Machine-learning estimates, not calculations

Crystal & Space group & Case & Method & Result \\
\hline
cubic boron nitride & - & Ge$_\text{B}$–Nb$_\text{B}$ pair & ML-predicted HSE06 hybrid DFT & binding energy of the complex (Ge$_\text{B}^{1+}$ + Nb$_\text{B}^{0}$ → (Ge$_\text{B}$–Nb$_\text{B}$)$^{1+}$, positive = bound) 0.34 eV \\
InGaZnO$_4$ (IGZO) & P2/m & B$_\text{In}$–Na$_\text{i}$ pair, an ordered alloy & estimated HSE06 hybrid DFT & binding energy of the complex (B$_\text{In}^{1+}$ + Na$_\text{i}^{1+}$ → (B$_\text{In}$–Na$_\text{i}$)$^{2+}$, positive = bound) 0.29 eV \\
anatase (titanium dioxide) & - & Fe$_\text{Ti}$–In$_\text{Ti}$ pair & surrogate HSE06 hybrid DFT & binding energy of the complex (Fe$_\text{Ti}^{1+}$ + In$_\text{Ti}^{0}$ → (Fe$_\text{Ti}$–In$_\text{Ti}$)$^{1+}$, positive = bound) 0.3 eV \\
ZnO (zinc oxide) & - & Cu$_\text{Zn}$–Cu$_\text{Zn}$ pair & ML-predicted HSE06 hybrid DFT & binding energy of the complex (Cu$_\text{Zn}^{0}$ + Cu$_\text{Zn}^{0}$ + e⁻ → (Cu$_\text{Zn}$–Cu$_\text{Zn}$)$^{1-}$, positive = bound) 0.22 eV \\
4H-SiC & P63mc & Ag on Si's site next to Mg on Si's site & ML-HSE06 hybrid DFT & binding energy of the complex (neutral pair from neutral constituents, positive = bound) 0.4 eV \\
tetragonal strontium titanate & I4/mcm & As$_\text{Sr}$–Sn$_\text{Ti}$ pair & surrogate HSE06 hybrid DFT & binding energy of the complex (As$_\text{Sr}^{1-}$ + Sn$_\text{Ti}^{0}$ → (As$_\text{Sr}$–Sn$_\text{Ti}$)$^{1-}$, positive = bound) 0.01 eV \\
corundum (alumina) & - & Nb$_\text{Al}$–Ni$_\text{i}$ pair & ML-HSE06 hybrid DFT & binding energy of the complex (Nb$_\text{Al}^{1-}$ + Ni$_\text{i}^{0}$ → (Nb$_\text{Al}$–Ni$_\text{i}$)$^{1-}$, positive = bound) 1.23 eV \\
alpha-quartz silica & P3$_2$21 & V$_\text{O}$–K$_\text{i}$ pair & ML-HSE06 hybrid DFT & binding energy of the complex (V$_\text{O}^{0}$ + K$_\text{i}^{0}$ → (V$_\text{O}$–K$_\text{i}$)$^{0}$, positive = bound) 1.57 eV \\
2H-molybdenum disulfide & P6$_3$/mmc & N$_\text{S}$–Cl$_\text{i}$ pair & ML-HSE06 hybrid DFT & binding energy of the complex (neutral pair from neutral constituents, positive = bound) 2.09 eV \\
rhombohedral lanthanum aluminate & R$\bar{3}$c & Zr$_\text{Al}$–Cu$_\text{i}$ pair & estimated HSE06 hybrid DFT & binding energy of the complex (E$_F$ at midgap, positive = bound) 0.05 eV \\
sinoite (disilicon dinitride oxide) & - & Cl$_\text{N}$–Te$_\text{N}$ pair & estimated HSE06 hybrid DFT & binding energy of the complex (Cl$_\text{N}^{2-}$ + Te$_\text{N}^{1-}$ → (Cl$_\text{N}$–Te$_\text{N}$)$^{3-}$, positive = bound) -0.35 eV \\
AlAs (aluminum arsenide) & - & Cd$_\text{Al}$–Ga$_\text{Al}$ pair & estimated HSE06 hybrid DFT & binding energy of the complex (Cd$_\text{Al}^{1-}$ + Ga$_\text{Al}^{0}$ → (Cd$_\text{Al}$–Ga$_\text{Al}$)$^{1-}$, positive = bound) 0 eV \\
cubic boron arsenide & - & S$_\text{As}$–Cu$_\text{i}$ pair & estimated HSE06 hybrid DFT & binding energy of the complex (E$_F$ at the VBM, positive = bound) -0.44 eV \\
C & Fd-3m & Mg on C's site next to interstitial F & ML-HSE06 hybrid DFT & binding energy of the complex (Mg$_\text{C}^{2-}$ + F$_\text{i}^{1-}$ → (Mg$_\text{C}$–F$_\text{i}$)$^{3-}$, positive = bound) -1.09 eV \\
baddeleyite-type hafnium oxide & - & In$_\text{Hf}$–V$_\text{Hf}$ pair & ML-predicted HSE06 hybrid DFT & binding energy of the complex (In$_\text{Hf}^{1-}$ + V$_\text{Hf}^{2-}$ → (In$_\text{Hf}$–V$_\text{Hf}$)$^{3-}$, positive = bound) 0.08 eV \\
GaN (gallium nitride) & - & Co$_\text{i}$–Cu$_\text{i}$ pair & estimated HSE06 hybrid DFT & binding energy of the complex (Co$_\text{i}^{2+}$ + Cu$_\text{i}^{1+}$ → (Co$_\text{i}$–Cu$_\text{i}$)$^{3+}$, positive = bound) -0.55 eV \\
Ge (germanium) & - & As$_\text{Ge}$–Mg$_\text{Ge}$ pair & ML-predicted HSE06 hybrid DFT & binding energy of the complex (E$_F$ at the VBM, positive = bound) 1.02 eV \\
β-silicon nitride & - & Mg$_\text{Si}$–P$_\text{N}$ pair & estimated HSE06 hybrid DFT & binding energy of the complex (Mg$_\text{Si}^{0}$ + P$_\text{N}^{2+}$ → (Mg$_\text{Si}$–P$_\text{N}$)$^{2+}$, positive = bound) 5.04 eV \\
monoclinic ZrO2 & P21/c & Ni on Zr's site next to Sn on Zr's site & estimated HSE06 hybrid DFT & binding energy of the complex (neutral pair from neutral constituents, positive = bound) 0.21 eV \\
cuprite (cuprous oxide) & - & Mg$_\text{Cu}$–Te$_\text{O}$ pair & ML-predicted HSE06 hybrid DFT & binding energy of the complex (E$_F$ at midgap, positive = bound) 0.38 eV \\
2H-tungsten diselenide & P6$_3$/mmc & Cl$_\text{Se}$–Co$_\text{i}$ pair & ML-estimated HSE06 hybrid DFT & binding energy of the complex (neutral pair from neutral constituents, positive = bound) 0.36 eV \\
zinc-blende GaAs & F-43m & Cd on Ga's site next to Li on Ga's site & ML-HSE06 hybrid DFT & binding energy of the complex (Cd$_\text{Ga}^{1-}$ + Li$_\text{Ga}^{2-}$ → (Cd$_\text{Ga}$–Li$_\text{Ga}$)$^{3-}$, positive = bound) -0.59 eV \\
Si (silicon) & - & Cr$_\text{i}$–H$_\text{i}$ pair & ML-predicted HSE06 hybrid DFT & binding energy of the complex (E$_F$ at the CBM, positive = bound) 1.61 eV \\
AlN (aluminum nitride) & - & Hf$_\text{Al}$–Mo$_\text{Al}$ pair & ML-predicted HSE06 hybrid DFT & binding energy of the complex (Hf$_\text{Al}^{1+}$ + Mo$_\text{Al}^{1-}$ → (Hf$_\text{Al}$–Mo$_\text{Al}$)$^{0}$, positive = bound) 1.17 eV \\